AgCu3 [Pm-3m] by ML-r²SCAN → modulus of the electron spin polarization P(E$_{F}$) 5.9 %
Ti$_{63}$NiC$_{64}$ [I4/mmm, No. 139] by ML-r²SCAN → modulus of the electron spin polarization P(E$_{F}$) 3.1 %
NiNa$_{2}$V$_{2}$N$_{3}$ [P2$_{1}$/m, No. 11] by ML-r²SCAN → modulus of the electron spin polarization P(E$_{F}$) 0.7 %
Ti$_{4}$Cr$_{3}$Fe$_{3}$Co$_{15}$Ge$_{4}$Au$_{4}$ [P4/nmm, No. 129] by ML-r²SCAN → modulus of the electron spin polarization P(E$_{F}$) 15.6 %